Rough figures, taken from calculations and perturbed at random.

The conduction-band edge of AgGaS2 above that of BaF2 obtained with approximate r2SCAN+rVV10 with HSE06 band edges for I-42d AgGaS2(101)/Fm-3m BaF2(110) is about -3.1 eV.
With exchange and correlation described by approximate HSE, the E_b (positive = bound) for N_Te′ + V_Zn^× + 3 h⁺ → (N_Te-V_Zn)^•• for a complex of N at the Te position and a Zn vacancy in ZnTe (remark: N_Te–v_Zn(+2) can rearrange into a lower defect; the host may rearrange around N_Te–v_Zn(+2); N_Te–v_Zn can rearrange into a lower defect) is 0.48 eV.
According to approximate r2SCAN+rVV10, the ideal work of separation (W_sep) for a CuPd(110)/O-terminated PtCoO2(01−11) stack equals 2.10 J m-2.
Result for a Σ17(410) grain boundary in Cu with O for its roomy atom, approximate HSE06 (Ansatz, on a learned potential's structure, coarse mesh) level, segregation energy normalized by the number of defects: -1.1 eV.
With the approximate r²SCAN functional, the max. E_TS over solute jumps for diffusion of Mg-site In via Mg vacancies in MgO (charge state -1) works out to about 2.77 eV.
Evaluating the shift in band alignment of Al0.5Ga0.5As with respect to GaAs for boron substituted for aluminum or gallium at the interface between Al0.5Ga0.5As and the GaAs(001) substrate (2D concentration of 1.56×10¹⁴ atoms per cm²) with approximate r²SCAN gives about 0.00 eV.
For osmium in tungsten at 750 K, we find the approximate r²SCAN grain boundary segregation free energy to be about -1.25 eV.
This section concerns a complex of O at the N position and S at the N position in AlN, whose E_b (positive = bound) for O_N^• + S_N^• → (O_N-S_N)^•• in approximate PBE0 is about -0.40 eV.
In this work, the E_b (positive = bound) for C_O^•• + Ga_Si^• → (C_O-Ga_Si)^••• for a complex of C at the O position and Ga at the Si position in alpha-quartz SiO2 (remark: C_O–Ga_Si(+3) can rearrange into a lower defect; C_O–Ga_Si(+3) may not be converged; C_O–Ga_Si can rearrange into a lower defect; the host may rearrange around C_O–Ga_Si(+3)) at the approximate r²SCAN level is 5.32 eV.
